Machine-learning estimates, not calculations

Si2N2O (100) (Cmc2_1) with a SnO2 (101) (P4_2/mnm) overlayer; ML-predicted r2SCAN+rVV10; work of separation 3.4 J/m²
YPd3 (100) (Pm-3m) with a LaS (100) (Fm-3m) overlayer; ML-predicted r2SCAN+rVV10; work of separation 2.6 J/m²